A fitted model's guesses for materials that may not exist (not calculations):

1. Sn₀.₅₇Zr₀.₄₃O₂ glass: ML-r²SCAN with HSE06's shift (remark: a learned potential made the glass; this method failed a lab check) estimated Tauc gap energy ET 3.6 eV
2. amorphous In35Ag17Ge13Te35: ML-r²SCAN with HSE06's shift (remark: a learned potential made the glass; this method failed a lab check) estimated Tauc gap energy ET 0.3 eV
3. amorphous Si44Hf40Ti16 oxide: ML-r²SCAN with HSE06's shift (remark: a learned potential made the glass; this method failed a lab check) estimated Tauc gap energy ET 4.5 eV
4. amorphous Sn34P22Te27Se17: ML-r²SCAN with HSE06's shift (remark: a learned potential made the glass; this method failed a lab check) estimated Tauc gap energy ET 0.5 eV
5. amorphous As15Si25Se30Te30: ML-r²SCAN with HSE06's shift (remark: a learned potential made the glass; this method failed a lab check) estimated Tauc gap energy ET 1.4 eV
6. amorphous Y53Bi41B6 oxide: ML-r²SCAN with HSE06's shift (remark: a learned potential made the glass; this method failed a lab check) estimated Tauc gap energy ET 3.5 eV
7. silicon hafnium boron oxynitride glass (Hf/(Si+Hf+B) = 0.18, B/(Si+Hf+B) = 0.18, N/(N+O) = 0.41): ML-r²SCAN with HSE06's shift (remark: a learned potential made the glass; this method failed a lab check) estimated Tauc gap energy ET 4.4 eV
8. Ge₀.₁₅Sb₀.₃Te₀.₅₅ glass: ML-r²SCAN with HSE06's shift (remark: a learned potential made the glass; this method failed a lab check) estimated Tauc gap energy ET 0.6 eV
9. amorphous Hf47La32Ta21 oxynitride with 58% N: ML-r²SCAN with HSE06's shift (remark: a learned potential made the glass; this method failed a lab check) estimated Tauc gap energy ET 3.1 eV
10. amorphous Bi59B41 oxide: ML-r²SCAN with HSE06's shift (remark: a learned potential made the glass; this method failed a lab check) estimated Tauc gap energy ET 3.7 eV
11. amorphous Zn50B27Ni19In4 oxide: ML-r²SCAN with HSE06's shift (remark: a learned potential made the glass; this method failed a lab check) estimated Tauc gap energy ET 3.4 eV
12. amorphous Ge14In9Se64Te13: ML-r²SCAN with HSE06's shift (remark: a learned potential made the glass; this method failed a lab check) estimated Tauc gap energy ET 1.3 eV
13. Ta₀.₇₈Pb₀.₂₂O₂.₁₇ glass: ML-r²SCAN with HSE06's shift (remark: a learned potential made the glass; this method failed a lab check) estimated Tauc gap energy ET 4.3 eV
14. Ta₀.₃₁Sb₀.₄Se₀.₀₈S₀.₂₁ glass: ML-r²SCAN with HSE06's shift (remark: a learned potential made the glass; this method failed a lab check) estimated Tauc gap energy ET 1.4 eV
15. silicon aluminum calcium oxynitride glass (Al/(Si+Al+Ca) = 0.12, Ca/(Si+Al+Ca) = 0.09, N/(N+O) = 0.36): ML-r²SCAN with HSE06's shift (remark: a learned potential made the glass; this method failed a lab check) estimated Tauc gap energy ET 5.4 eV
16. amorphous Ti59Si23Ta18 oxide: ML-r²SCAN with HSE06's shift (remark: a learned potential made the glass; this method failed a lab check) estimated Tauc gap energy ET 4.3 eV
17. silicon zirconium boron oxynitride glass (Zr/(Si+Zr+B) = 0.19, B/(Si+Zr+B) = 0.06, N/(N+O) = 0.5): ML-r²SCAN with HSE06's shift (remark: a learned potential made the glass; this method failed a lab check) estimated Tauc gap energy ET 3.8 eV
18. amorphous Al76La18Si6 oxide: ML-r²SCAN with HSE06's shift (remark: a learned potential made the glass; this method failed a lab check) estimated Tauc gap energy ET 6.3 eV
19. Si₀.₂As₀.₁₂Te₀.₆₈ glass: ML-r²SCAN with HSE06's shift (remark: a learned potential made the glass; this method failed a lab check) estimated Tauc gap energy ET 0.9 eV
20. As₀.₁₉P₀.₃₅Te₀.₂₁S₀.₂₅ glass: ML-r²SCAN with HSE06's shift (remark: a learned potential made the glass; this method failed a lab check) estimated Tauc gap energy ET 1.0 eV
21. Hf₀.₄₆Zr₀.₄₄P₀.₁O₂.₀₅ glass: ML-r²SCAN with HSE06's shift (remark: a learned potential made the glass; this method failed a lab check) estimated Tauc gap energy ET 5.3 eV
22. tantalum oxynitride glass (N/(N+O) = 0.46): ML-r²SCAN with HSE06's shift (remark: a learned potential made the glass; this method failed a lab check) estimated Tauc gap energy ET 3.2 eV
23. amorphous Zr55P45 oxide: ML-r²SCAN with HSE06's shift (remark: a learned potential made the glass; this method failed a lab check) estimated Tauc gap energy ET 5.5 eV
24. amorphous Ge32Si31S30Te7: ML-r²SCAN with HSE06's shift (remark: a learned potential made the glass; this method failed a lab check) estimated Tauc gap energy ET 1.0 eV
25. amorphous Ta73W17Sb10 oxide: ML-r²SCAN with HSE06's shift (remark: a learned potential made the glass; this method failed a lab check) estimated Tauc gap energy ET 4.3 eV
26. Ga₀.₂₉Sn₀.₀₆Se₀.₆₅ glass: ML-r²SCAN with HSE06's shift (remark: a learned potential made the glass; this method failed a lab check) estimated Tauc gap energy ET 1.4 eV
27. Ge₀.₃₆Sb₀.₂₅Te₀.₃₉ glass: ML-r²SCAN with HSE06's shift (remark: a learned potential made the glass; this method failed a lab check) estimated Tauc gap energy ET 0.4 eV
28. amorphous Ta34Sb15Te27Se24: ML-r²SCAN with HSE06's shift (remark: a learned potential made the glass; this method failed a lab check) estimated Tauc gap energy ET 1.6 eV
29. Hf₀.₆Si₀.₄O₂ glass: ML-r²SCAN with HSE06's shift (remark: a learned potential made the glass; this method failed a lab check) estimated Tauc gap energy ET 5.8 eV
30. Ge₀.₁₂Te₀.₆₇Se₀.₂₁ glass: ML-r²SCAN with HSE06's shift (remark: a learned potential made the glass; this method failed a lab check) estimated Tauc gap energy ET 0.7 eV
31. TiO$_2$-SrO-Al$_2$O$_3$ glass (molar ratio 58.8:34.2:7): ML-r²SCAN with HSE06's shift (remark: a learned potential made the glass; this method failed a lab check) estimated Tauc gap energy ET 4.5 eV
32. Hf₀.₇₅Si₀.₁₉Zn₀.₀₆O₁.₉₄ glass: ML-r²SCAN with HSE06's shift (remark: a learned potential made the glass; this method failed a lab check) estimated Tauc gap energy ET 5.6 eV